Wherever a method is named below, the value is a machine-learned estimate of what it would give, not a calculation or measurement. Some random noise has been added.

For interstitial Ag attached to a cluster of two Si substituted next to a vacancy in diamond-cubic Ge, surrogate hybrid DFT (HSE06) gives the interstitial detachment energy (cost of moving the added interstitial far from the cluster, all species neutral) as 4.13 eV.
Q: What is the surrogate hybrid DFT (HSE06) Eb (energy released on pairing) for neutral pair from neutral constituents for the Na-Se pair (Na(Si)–Se(Ge)) in zincblende SiGe (atomically ordered alloy)? A: about 3.0 eV.
Surrogate hybrid DFT (HSE06) | a complex of one vacancy and one Bi on adjoining lattice sites in Si after capturing the O interstitial (remark: all defects neutral) | incremental interstitial binding energy | about 2.0 eV
[surrogate hybrid DFT (HSE06)] The pair binding energy for neutral defects (energy released on pairing) for the O_Si-Na_Si complex in zinc-blende SiGe (F4̄3m, no. 216, long-range-ordered alloy) is about 2.2 eV.
Based on surrogate hybrid DFT (HSE06), the binding energy (positive if they attract) (between neutral defects) for a complex of a substitutional gold dopant and carbon in an interstitial position in diamond cubic Si is estimated at about 1.12 eV.
Surrogate hybrid DFT (HSE06) | diamond-cubic Ge (Fd-3m, cubic) containing the Cr_i defect attached to a cluster of four Si substituted next to a vacancy | trap binding energy (last interstitial only, all species neutral, positive if trapped) | about 3.8 eV
Going by surrogate hybrid DFT (HSE06), the binding energy (positive if they attract) (between neutral defects) for tantalum at a substitutional site complexed with tantalum at a substitutional site (Ta_Si–Ta_Si) in silicon-I should be 2.03 eV.
Based on surrogate hybrid DFT (HSE06), the stepwise interstitial binding energy for α-Ge containing the Zr interstitial attached to a vacant site bordered by four N in substitutional positions (remark: all defects neutral) is estimated at about 3.10 eV.
Note on Sn on Si's site next to interstitial B in zinc-blende SiGe (F-43m, an ordered alloy): binding energy Eb for neutral defects (positive means attraction) with surrogate hybrid DFT (HSE06) is 0.13 eV.
If you need the binding energy of the added interstitial for a vacancy with two In on neighbouring lattice sites in Si-I with one O atom in an interstitial position attached (remark: all defects neutral), surrogate hybrid DFT (HSE06) gives about 2.12 eV.
For the dopant-decorated vacancy CSb3V in diamond cubic Si (Fd-3m), the surrogate hybrid DFT (HSE06) overall cluster binding energy (all species neutral, positive when more stable than the fully separated parts) is 5.4 eV.
Within the surrogate hybrid DFT (HSE06) approximation, the complex binding energy for neutral pair from neutral constituents (> 0 is attractive) for W on Si's site next to interstitial Pd in zinc-blende SiGe (F-43m, an ordered alloy) takes the value 2.4 eV.
For a substitutional vanadium atom neighboring Sc at an interstitial site in diamond cubic Si (No. 227), the binding energy (positive if they attract) (between neutral defects) at the surrogate hybrid DFT (HSE06) level of theory is 2.16 eV.
Estimated binding energy (positive if they attract) (between neutral defects) for a zinc–platinum defect pair (Zn_i–Pt_i) in Si (surrogate hybrid DFT (HSE06)): 0.6 eV.
The predicted complex binding energy for neutral defects (isolated defects minus complex) for Be on Ge's site next to Be on Si's site in zinc-blende SiGe (F-43m, an ordered alloy), using surrogate hybrid DFT (HSE06), is 0.5 eV.
The surrogate hybrid DFT (HSE06) prediction for the association energy for neutral pair from neutral constituents (> 0 is attractive) of a substitutional Sb atom next to a substitutional Mn atom (Sb$_\text{Si}$–Mn$_\text{Si}$) in Si-I is 1.93 eV.
The entry for the Cu_i–Fe_Ge complex in zinc-blende Si0.5Ge0.5 (an ordered alloy) records the surrogate hybrid DFT (HSE06) Eb for neutral defects (positive if bound) as about 1.9 eV.
